Estimates for ideal, clean interfaces

cubic Ge(111) covered by rhombohedral RbLuO₂(0001)
functional: surrogate r²SCAN+rVV10
work of separation: 0.4 J/m²

cubic YMg(100) covered by tetragonal Sn(100)
functional: surrogate r²SCAN+rVV10
work of separation: 2.3 J/m²